Estimates from a network trained on simulations for materials that may not exist (not simulated directly):

When the Hf$_3$MoN$_6$ (111) surface [P2$_1$/m, monoclinic] (from the bulk band edges) is calculated with ML-DFT-r2SCAN, the ionization potential is 5.62 eV.